Neural-network predictions (not first-principles results).

compound & method & remark & unrelaxed work of separation [J/m²] \\
\hline
Cr3Fe on amorphous SiO2 & ML-r2SCAN & a learned potential made the glass & 1.69 \\
largely disordered Y3Mg electrode on a-HfO2, with 2 interfacial O atoms per nm² & ML-r2SCAN & a learned potential made the glass & 4.04 \\
Sc electrode on a-Al2O3, with 4.5 interfacial O atoms per nm² & ML-r2SCAN & a learned potential made the glass & 3.55 \\
Rh3Ti on amorphous SiO2 & ML-r2SCAN & a learned potential made the glass & 1.00 \\
largely disordered Mo3Zn electrode on a-HfSiO4 & ML-r2SCAN & a learned potential made the glass & 1.58 \\
Tl3In electrode on a-Al2O3 & ML-r2SCAN & a learned potential made the glass & 0.31 \\
crystalline PbAlN2 on amorphous HfSiO4 & ML-r2SCAN & a learned potential made the glass & 1.28 \\
PbTi electrode on a-HfO2 & ML-r2SCAN & a learned potential made the glass & 1.25 \\
CoY electrode on a-ZrO2 & ML-r2SCAN & a learned potential made the glass & 3.59 \\
crystalline AlRh on amorphous HfSiO4 & ML-r2SCAN & a learned potential made the glass & 1.22 \\
Pt3Ti electrode on a-HfSiO4 & ML-r2SCAN & a learned potential made the glass & 1.17 \\
W3Ti electrode on a-Al2O3 & ML-r2SCAN & a learned potential made the glass & 2.98 \\
Sn3Pt on amorphous SiO2 & ML-r2SCAN & a learned potential made the glass & 0.04 \\
Mg3La electrode on a-HfO2 & ML-r2SCAN & a learned potential made the glass & 2.27 \\
crystalline Zr3Nb on amorphous Al2O3 with 7 O/nm² between them & ML-r2SCAN & a learned potential made the glass & 2.33 \\
HfCr electrode on a-Al2O3 & ML-r2SCAN & a learned potential made the glass & 3.48 \\
largely disordered CdZr electrode on a-Al2O3, with 4.5 interfacial O atoms per nm² & ML-r2SCAN & a learned potential made the glass & 3.01 \\
crystalline Ir3Ru electrode on a-ZrO2 & ML-r2SCAN & a learned potential made the glass & 1.55 \\
Ti3La electrode on a-SiO2 & ML-r2SCAN & a learned potential made the glass & 2.50 \\
Au3Be electrode on a-SiO2 & ML-r2SCAN & a learned potential made the glass & 0.49 \\
largely disordered PdCd electrode on a-ZrO2, with 2 interfacial O atoms per nm² & ML-r2SCAN & a learned potential made the glass & 2.38 \\
Sr3Fe on amorphous HfO2 & ML-r2SCAN & a learned potential made the glass & 2.55 \\
PbPt on amorphous SiO2 & ML-r2SCAN & a learned potential made the glass & 0.09 \\
Sb3Ru electrode on a-SiO2 & ML-r2SCAN & a learned potential made the glass & 0.04 \\